| formula | symmetry | system | method | remark | result |
|---|---|---|---|---|---|
| monoclinic C2AS (Ca2Al2SiO7) | P2_1, monoclinic | - | ML-r²SCAN | - | mean lattice thermal conductivity with one isotope of each element at 300 K by the Boltzmann equation in r2SCAN 2.2 W/(m K) |
| cubic ZrRhBa2O6 (100) | Fm-3m, cubic | - | ML-r²SCAN | - | work function 3.3 eV |
| orthorhombic Na2NHSO3 (012) | Pccn, orthorhombic | from the bulk band edges | ML-r²SCAN | - | ionization energy 6.2 eV |
| monoclinic zirconium pyroarsenate (ZrAs2O7) | P2_1, monoclinic | point defect V(O)^0, at the O-rich extreme | ML-r²SCAN | - | formation energy 2.3 eV |
| ZrTi on amorphous ZrO2 | - | - | ML-r²SCAN | a learned potential made the glass; this method failed a lab check | effective work function 3.7 eV |
| K3P(0001) grown on cubic GeTe(111) | - | - | ML-r2SCAN+rVV10 with HSE06 band edges | - | valence offset (film less substrate) -0.5 eV |
| amorphous Ti87S13 oxynitride with 24% N | - | - | ML-HSE | a learned potential made the glass | predicted gap with tail states 2.8 eV |
| SiSeS | P21/c | P on Si's site | ML-r2SCAN+rVV10 with HSE06 band edges | further charges may be stable | transition level above valence band (0/-1) 2.1 eV |
| orthorhombic Zr2Ge3Si | C222_1, orthorhombic | - | ML-r²SCAN | - | mean linear thermal expansion at 300 K 11 ppm/K |
| CuSbS2(001) grown on hexagonal MoTe2(0001), coincidence cell 2 | - | - | ML-r2SCAN+rVV10 with HSE06 band edges | - | valence offset (film less substrate) -0.4 eV |
| crystalline IrN on amorphous ZrO2 | - | - | ML-r²SCAN | a learned potential made the glass | unrelaxed work of separation 2.0 J/m² |
| rhombohedral Bi3Rh | R-3m, rhombohedral | - | ML-r2SCAN+rVV10 | - | formation energy -0.1 eV per atom |
| trigonal bismuth telluride (Bi2Te3) | P-31c, trigonal | temp. 300 K | ML-r²SCAN | - | isotopically pure lattice thermal conductivity 1.4 W/(m K) |
| Si–Al–Y–O glass (21.7 at.% Si, 8.2 at.% Al, 5.7 at.% Y and 64.3 at.% O) | - | - | ML-r²SCAN | a learned potential made the glass | predicted gap with tail states 4.7 eV |
| amorphous Ti55Ta45 oxide | - | - | ML-r²SCAN | a learned potential made the glass | formation energy -2.7 eV/atom |
| orthorhombic In3Ni4La2 | Cmce, orthorhombic | - | ML-r²SCAN | - | formation energy -0.4 eV per atom |
| In0.5625Al0.4375As/ZnS0.6875Se0.0625Te0.25 interface, (001) orientation, at the in-plane lattice constant of MgS | - | - | ML-HSE06 + SOC | this method failed a lab check | electron barrier from the first layer into the second 0.2 eV |
| GaGeCTeS glass (atomic ratio Ga:Ge:C:Te:S = 9:21:19:38:13) | - | - | an ML model of a learned potential | - | density 4.6 g/cm³ |
| Sc4C2S | Cmcm | - | ML-r2SCAN+rVV10 | - | formation energy -1.1 eV per atom |
| orthorhombic Zn5B3O9Cl (001) | C222_1, orthorhombic | - | ML-r²SCAN | - | ionization energy 7.3 eV |
| monoclinic CaNiPO4F | C2/c, monoclinic | - | ML-r2SCAN+U | - | predicted band gap 4.4 eV |
| InSn2Pd8W2 | P-6m2 | - | ML-r²SCAN | - | predicted band gap 0.0 eV |
| MoCu on amorphous SiO2 | - | - | ML-r²SCAN | a learned potential made the glass; this method failed a lab check | effective work function 4.0 eV |
| orthorhombic IrNbV2 (100) | Cmc2_1, orthorhombic | - | ML-r²SCAN | - | surface energy 3.0 J/m² |